Values estimated by a neural network for materials that may not exist (not calculations):

[ML-r²SCAN] Ba3O9RaTa2 (#1), (11-1) surface, from the bulk band edges: IP = 4.61 eV
[ML-r2SCAN+rVV10] CuGaSe3Zn (#122), (110) surface, from the bulk band edges: IP = 5.17 eV
[ML-HSE] MoNdS4 (#15), (110) surface, from the bulk band edges (remark: 4f levels left out): IP = 5.21 eV
[ML-r²SCAN] BP5 (#11), (10-1) surface, from the bulk band edges: IP = 5.18 eV
[ML-r²SCAN] InS5TaTl2 (#139), (110) surface, from the bulk band edges: IP = 5.18 eV
[ML-r²SCAN] Ni4PbO6 (R-3c), (11-20) surface, from the bulk band edges: IP = 5.46 eV
[ML-r²SCAN] Bi2ZnTiO6 (bismuth zinc titanate) (#146), (10-11) surface, from the bulk band edges: IP = 5.85 eV
[ML-HSE] Na3FeF6 (P21/c), (10-1) surface, from the bulk band edges: IP = 9.02 eV